Rough figures, taken from calculations and perturbed at random

approximate HSE06 hybrid DFT gives the phosphorus-hydrogen pair ($\mathrm{P_{N}}$–$\mathrm{H_{i}}$) in hexagonal GaN a binding energy (positive if they attract) (P_N(0) + H_i(+1) → P_N–H_i(+1)) of 0.18 eV.
approximate HSE06 hybrid DFT gives La on Hf's site next to Nb on Hf's site in monoclinic HfO2 [P21/c] a binding energy (positive if they attract) (La_Hf(-1) + Nb_Hf(0) → La_Hf–Nb_Hf(-1)) of 0.27 eV.
approximate HSE06 hybrid DFT predicts that the phosphorus-vacancy pair ($\mathrm{P_{Si}}$–$\mathrm{V_{Si}}$) in 4H-SiC (remark: P_Si–v_Si can rearrange into a lower defect; v_Si can rearrange into a lower defect) has a binding energy (positive if they attract) (between neutral defects) of 2.93 eV.
approximate HSE06 hybrid DFT gives the aluminum-vacancy pair ($\mathrm{Al_{Zr}}$–$\mathrm{V_{O}}$) in baddeleyite (ZrO$_2$) a binding energy (positive if they attract) (Al_Zr(-1) + v_O(0) → Al_Zr–v_O(-1)) of 0.43 eV.
approximate HSE06 hybrid DFT gives the iron-magnesium pair ($\mathrm{Fe_{Ga}}$–$\mathrm{Mg_{Ga}}$) in beta-Ga$_2$O$_3$ [#12] a binding energy (positive if they attract) (Fermi level at the host's own trapped hole's level) of 0.34 eV.
approximate HSE06 hybrid DFT predicts that the carbon-hafnium pair ($\mathrm{C_{O}}$–$\mathrm{Hf_{Al}}$) in corundum (Al$_2$O$_3$) has a binding energy (positive if they attract) (C_O(-1) + Hf_Al(+1) → C_O–Hf_Al(0)) of 0.6 eV.